Surrogate-model predictions

surrogate HSE06 run on Si2N2O (space group Cmc2_1), carbon–sodium complex (C(i)–Na(i)) finished: Eb (EF = Ev + Eg/2, energy released on pairing) = 0.7 eV
estimated HSE06 run on zinc-blende ZnS (space group F-43m), fluorine–sodium complex (F(S)–Na(i)) finished: Eb ((F(S)-Na(i))^{2+} formed from F(S)^{1+} + Na(i)^{1+}, energy released on pairing) = -0.26 eV
ML-predicted HSE06 run on rutile SnO2, iron–hafnium complex (Fe(Sn)–Hf(Sn)) (remark: shallow levels aren't counted) finished: (1+/2+) double donor level above the valence band = 0.21 eV
estimated HSE06 run on hexagonal BN, boron–iron complex (B(N)–Fe(B)) finished: Eb (neutral defects, energy released on pairing) = 1.9 eV
ML-estimated HSE06 run on Si-I, silver–nitrogen complex (Ag(Si)–N(Si)) finished: Eb ((Ag(Si)-N(Si))^{0} formed from Ag(Si)^{0} + N(Si)^{0}, energy released on pairing) = 1.88 eV
estimated HSE06 run on zinc-blende InP, gallium–scandium complex (Ga(P)–Sc(In)) (remark: shallow levels aren't counted) finished: (2−/1−) double acceptor level above the valence band = 1.26 eV
surrogate HSE06 run on diamond (C), sulfur–oxygen complex (S(C)–O(i)) finished: Eb ((S(C)-O(i))^{2+} formed from S(C)^{2+} + O(i)^{0}, energy released on pairing) = 0.27 eV
estimated HSE06 run on hafnon (HfSiO4), tungsten–copper complex (W(Si)–Cu(i)) finished: Eb ((W(Si)-Cu(i))^{2+} formed from W(Si)^{1+} + Cu(i)^{1+}, energy released on pairing) = 0.07 eV
surrogate HSE06 run on hexagonal La2O3 (space group P-3m1), diffusion of interstitial zirconium, q=+4 finished: migration barrier = 1.63 eV
ML-HSE06 run on zinc-blende Si0.5Ge0.5 (space group F-43m), niobium–tin complex (Nb(Ge)–Sn(Si)), an ordered alloy finished: Eb ((Nb(Ge)-Sn(Si))^{1-} formed from Nb(Ge)^{1-} + Sn(Si)^{0}, energy released on pairing) = 0.29 eV
ML-HSE06 run on wurtzite AlN, aluminum–sodium complex (Al(i)–Na(i)) finished: Eb (neutral defects, energy released on pairing) = 1.97 eV
ML-estimated HSE06 run on quartz (SiO2) (space group P3_221), lutetium–iron complex (Lu(Si)–Fe(i)) finished: Eb ((Lu(Si)-Fe(i))^{1-} formed from Lu(Si)^{1-} + Fe(i)^{0}, energy released on pairing) = 0.52 eV
ML-predicted HSE06 run on rhombohedral LaAlO3 (space group R-3c), interstitial N next to interstitial Ni finished: Eb ((N(i)-Ni(i))^{1-} formed from N(i)^{1-} + Ni(i)^{0}, energy released on pairing) = 0.64 eV
estimated HSE06 run on MgO (space group Fm-3m), Ca on Mg's site next to Li on Mg's site finished: Eb ((Ca(Mg)-Li(Mg))^{1+} formed from Ca(Mg)^{1+} + Li(Mg)^{0}, energy released on pairing) = 0.52 eV
surrogate HSE06 run on quartz-type GeO2, molybdenum–beryllium complex (Mo(Ge)–Be(i)) (remark: shallow levels aren't counted) finished: (3+/4+) transition level above the valence band = 1.54 eV
estimated r2SCAN run on bulk 2H-MoS2 (space group P6_3/mmc), diffusion of interstitial hydrogen, q=+1 finished: migration barrier = 0.55 eV
estimated HSE06 run on cubic In2O3, nitrogen–tellurium complex (N(O)–Te(O)) finished: Eb ((N(O)-Te(O))^{2+} formed from N(O)^{2+} + Te(O)^{0}, energy released on pairing) = 1.08 eV
ML-HSE06 run on diamond-cubic Ge, vacancy–chromium complex (Vac(Ge)–Cr(i)) finished: Eb (neutral defects, energy released on pairing) = 2.91 eV
ML-HSE06 run on beta-Si3N4 (space group P63/m), interstitial H next to interstitial Si finished: Eb ((H(i)-Si(i))^{1-} formed from H(i)^{1-} + Si(i)^{0}, energy released on pairing) = 1.76 eV
ML-HSE06 run on ZrSiO4 (space group I4_1/amd), potassium–phosphorus complex (K(Zr)–P(Si)) finished: Eb ((K(Zr)-P(Si))^{2+} formed from K(Zr)^{1+} + P(Si)^{1+}, energy released on pairing) = 0.1 eV
ML-predicted HSE06 run on monoclinic ZrO2, calcium–iron complex (Ca(Zr)–Fe(Zr)) (remark: shallow levels aren't counted) finished: (1−/0) acceptor level above the valence band = 1.15 eV
estimated r2SCAN run on zinc-blende ZnTe (space group F-43m), diffusion of interstitial manganese, q=+1 finished: migration barrier = 0.47 eV
estimated r2SCAN run on Y2O3 (space group Ia-3), Si migration by the interstitial mechanism, bixbyite, charge -2 finished: migration barrier = 1.69 eV
surrogate r2SCAN run on WS2 (space group P63/mmc), vanadium migration by the interstitial mechanism, bulk 2H, charge 0 finished: migration barrier = 1.37 eV
estimated HSE06 run on monoclinic Ga2O3, potassium–chromium complex (K(Ga)–Cr(i)) finished: Eb (n-type limit, EF = Ec, energy released on pairing) = 0.82 eV
surrogate HSE06 run on monoclinic HfO2 (space group P2_1/c), calcium–beryllium complex (Ca(Hf)–Be(i)) (remark: shallow levels aren't counted) finished: (0/2+) transition level above the valence band = 0.64 eV
ML-estimated HSE06 run on alpha-CaF2, aluminum–cadmium complex (Al(Ca)–Cd(Ca)) (remark: shallow levels aren't counted) finished: (1+/2+) double donor level above the valence band = 0.95 eV
ML-HSE06 run on 2H-WSe2, barium–iron complex (Ba(W)–Fe(W)) (remark: shallow levels aren't counted) finished: (2−/1−) double acceptor level above the valence band = 0.97 eV
ML-HSE06 run on β-SiC, germanium–phosphorus complex (Ge(C)–P(C)) finished: Eb (EF = Ev + Eg/2, energy released on pairing) = -0.12 eV
estimated HSE06 run on ZnSe (space group F-43m), Ni migration by the vacancy mechanism, zinc-blende, on Zn's site, paired with a vacancy of Zn, charge -2 finished: migration barrier = 1.42 eV
surrogate HSE06 run on InGaZnO4 (space group P2/m), zirconium–hydrogen complex (Zr(Ga)–H(i)), an ordered alloy finished: Eb ((Zr(Ga)-H(i))^{2+} formed from Zr(Ga)^{1+} + H(i)^{1+}, energy released on pairing) = -0.16 eV
estimated HSE06 run on ordered Hf0.5Zr0.5O2 (space group Pc), lanthanum–zinc complex (La(Zr)–Zn(Hf)), an ordered alloy finished: Eb ((La(Zr)-Zn(Hf))^{0} formed from La(Zr)^{0} + Zn(Hf)^{0}, energy released on pairing) = 1.23 eV